{"formula": "CuSiSeS", "sg": "I212121", "case": "(101) surface", "xc": "ML-DFT (r2SCAN)", "surface energy [J/m²]": 0.4}